| compound | space group | method | electron effective mass [m_0] |
|---|---|---|---|
| orthorhombic Sr4ScZn2Mo2W2N13 | #59 | ML-r2SCAN | 1.17 |
| orthorhombic RbNb4Br11 | #51 | ML-r²SCAN+rVV10 | 2.9 |
| monoclinic Ag2ZnGeSeS3 | #8 | ML-r²SCAN+rVV10, without spin-orbit coupling, over all directions | 0.166 |
| orthorhombic SrFeBiAsO8 | #17 | ML-r²SCAN+U | 1.76 |
| trigonal Rb2Sc2Ga2O7 | #162 | ML-r2SCAN | 0.50 |
| orthorhombic Ga3ONTe2 | #62 | ML-r2SCAN | 0.255 |
| monoclinic Ba2RuO2Se2 | #12 | ML-r2SCAN | 1.27 |
| YCuOTe | Pmmn | ML-r2SCAN | 1.11 |
| rhombohedral KAcS2 | #166 | ML-r²SCAN+rVV10 | 0.61 |
| CsRbMoSe4 | P21/m | ML-r²SCAN+rVV10 | 1.48 |
| monoclinic LaTiO3Cl | #12 | ML-r2SCAN | 7.8 |
| Sr2O(CN2) | Pnma | ML-r2SCAN | 0.95 |